Estimates for ideal, clean interfaces

When Co(0001) on HfSi(111) (FeB structure) is calculated with estimated r²SCAN+rVV10 (remark: this method has passed no lab check, and failed one on pairs that react), the W_sep is 3.6 J/m².
When dicobalt boride (101) deposited on HoAuSn(110) is calculated with estimated r²SCAN+rVV10 (remark: this method failed a lab check: work of separation), the W_sep is 3.1 J/m².
When niobium-germanium(110) deposited on indium arsenide (110) is calculated with estimated r²SCAN+rVV10 (remark: this method failed a lab check: work of separation), the W_sep is 2.8 J/m².
We ran estimated r²SCAN+rVV10 on Pnma YCuS2(100) on P21/c ZrO2(111) and found that its W_sep is 1 J/m².
When potassium aurate (011) deposited on strontium yttrium oxide (100) is calculated with estimated r²SCAN+rVV10, the W_sep is 0.7 J/m².
When Fm-3m NbN(100) on P4/mmm TiAl(001) is calculated with estimated r²SCAN+rVV10, the W_sep is 3.8 J/m².
When Pnma TiSi(210) on R-3m UO2F2(0001) is calculated with estimated r²SCAN+rVV10 (remark: this method failed a lab check: work of separation), the W_sep is 1 J/m².
We ran estimated r²SCAN+rVV10 on the platinum(001)/TaN-terminated ditantalum nitride (10−11) (ε-Fe2N type) interface (remark: this method has passed no lab check, and failed one on pairs that react) and found that its W_sep is 4.2 J/m².
We ran estimated r²SCAN+rVV10 on Pm-3m ScRh3(111) on R-3c Ga2O3(0001) (remark: this method failed a lab check: work of separation) and found that its W_sep is 2.3 J/m².
When strontium titanate (110) deposited on zinc indium selenide (100) is calculated with estimated r²SCAN+rVV10, the W_sep is 0.3 J/m².
We ran estimated r²SCAN+rVV10 on platinum monogermanide (001) deposited on SrMg2N2(0001) (remark: this method failed a lab check: work of separation) and found that its W_sep is 1.7 J/m².
When AlGaAs2(100) [zincblende (110)] deposited on calcium chromate (101) is calculated with estimated r²SCAN+rVV10, the W_sep is 1 J/m².
We ran estimated r²SCAN+rVV10 on I41md TaP(001) on I4/mmm Pt2Si(100) and found that its W_sep is 4.4 J/m².
We ran estimated r²SCAN+rVV10 on niobium(100) deposited on LaRh2(110) and found that its W_sep is 4.2 J/m².
We ran estimated r²SCAN+rVV10 on Fm-3m DyH2(111) on P63/mmc Pr(0001) and found that its W_sep is 1.7 J/m².
When Fm-3m Co2FeAl(100) on Cmcm YGe(001) is calculated with estimated r²SCAN+rVV10, the W_sep is 3 J/m².